Machine-learning estimates for materials that may not exist (not simulated directly)

ML-r²SCAN run on BaCaF4 [P21], (100) surface finished: ionization energy = 7.64 eV
ML-r²SCAN+rVV10 with HSE06 band edges run on cubic CsPbBr3(100)/MoSe2(0001) finished: valence offset (film less substrate) = 0.59 eV
ML-HSE06 run on monoclinic Na2GeAs2 [P21/m, #11] finished: estimated band gap = 0.89 eV
ML-r²SCAN+rVV10 run on germanium-tellurium-sulfur glass (24 at.% Ge, 45 at.% Te and 31 at.% S) (remark: a learned potential made the glass) finished: formation energy = -0.09 eV/atom
ML-HSE06 on a learned potential's paths run on rhombohedral SrCo(SeO4)2 [R-3, #148], migration of the Sr vacancy, ion charge: 2, path: the easiest finished: migration barrier = 2.19 eV
ML-r²SCAN, quasi-harmonic to first order run on tetragonal Mg5Al3Ni5B2Au [P-4m2, #115] finished: mean linear thermal expansion at 300 K by r2SCAN = 13.7 10⁻⁶/K
ML-r²SCAN+rVV10 run on Mn3Pd6Ag [Cmmm] finished: estimated band gap = 0.00 eV
ML-r²SCAN run on a-SiO2/a-HfO2 (oxide layer: 75% Mo + 25% P) (remark: a learned potential made the glass; this method failed a lab check; the HfO2 is largely crystalline) finished: threshold shift = -0.292 V